| Formula | Symmetry | Case | Functional | Formation energy [eV] |
|---|---|---|---|---|
| CsHfTiN3 | Cmcm | neutral N vacancy, N-rich | ML-r2SCAN | 3.36 |
| orthorhombic Sr3Mg4Ta2In6O21 | Pnma, orthorhombic | neutral O vacancy, O-rich | ML-r2SCAN | 4.58 |
| Li2RaHfO4 | P-4m2 | neutral O vacancy, O-rich | ML-r2SCAN | 6.53 |
| orthorhombic GeSb2O7 | Pnma, orthorhombic | neutral Ge vacancy, Ge-rich | ML-r2SCAN | 10.85 |
| orthorhombic intermetallic SrMn3In3 | Pmmn, orthorhombic | neutral Sr vacancy, Sr-rich | ML-r2SCAN | 2.51 |
| Mg4Sc2Ti2In | I-42d | neutral Mg vacancy, Mg-rich | ML-r2SCAN | 1.22 |
| tetragonal strontium calcium chromium oxide Sr23Ca8CrO32 | P4/mmm, tetragonal | neutral Ca vacancy, Ca-rich | ML-r2SCAN | 3.63 |
| cubic magnesium sulfide MgS | F-43m, cubic | neutral S vacancy, S-rich | ML-r2SCAN | 4.87 |
| monoclinic gallium aluminum phosphide GaAl2P3 | Cc, monoclinic | neutral Ga vacancy, Ga-rich | ML-r2SCAN | 4.99 |
| rhombohedral ISiO | R-3m, rhombohedral | neutral O vacancy, O-rich | ML-r2SCAN+rVV10 | 5.42 |
| hexagonal barium platinum silicide BaPtSi | P63/mmc, hexagonal | neutral Ba vacancy, Ba-rich | ML-r2SCAN | 3.24 |
| orthorhombic Ga3As2Se | Immm, orthorhombic | neutral Se vacancy, Se-rich | ML-r2SCAN | 2.07 |
| monoclinic cesium potassium zirconium sulfide CsKZrS3 | C2/c, monoclinic | neutral S vacancy, S-rich | ML-r2SCAN+rVV10 | 4.36 |
| trigonal calcium indium magnesium arsenide Ca2InMg3As4 | P-3m1, trigonal | neutral Ca vacancy, Ca-rich | ML-r2SCAN | 3.53 |
| orthorhombic Zr3Si2Ni8Sn4 | Immm, orthorhombic | neutral Sn vacancy, Sn-rich | ML-r2SCAN | 1.78 |
| monoclinic palladium vanadium selenide Pd4VSe5 | C2/m, monoclinic | neutral Pd vacancy, Pd-rich | ML-r2SCAN | 0.86 |
| BaTa4In6 | I-42m | neutral Ta vacancy, Ta-rich | ML-r2SCAN | 1.40 |
| tetragonal strontium calcium arsenide SrCa2As2 | I4/mmm, tetragonal | neutral Sr vacancy, Sr-rich | ML-r2SCAN | 3.75 |
| CuBC4N4 | P-43m | neutral B vacancy, B-rich | ML-r2SCAN | 3.78 |
| trigonal Ca4Mn2P2Te3 | P-3m1, trigonal | neutral Te vacancy, Te-rich | ML-r2SCAN+rVV10 | 4.11 |
| hexagonal intermetallic Ir6Sn5Ga2 | P-62m, hexagonal | neutral Sn vacancy, Sn-rich | ML-r2SCAN | 2.39 |
| monoclinic B2Hf2N3 | C2/m, monoclinic | neutral N vacancy, N-rich | ML-r2SCAN | 3.59 |
| Hg2Mo5O16 | P2/c | neutral O vacancy, O-rich | ML-r2SCAN | 2.49 |
| rhombohedral gallium iridium selenide GaIrSe3 | R3m, rhombohedral | neutral Ir vacancy, Ir-rich | ML-r2SCAN+rVV10 | 2.36 |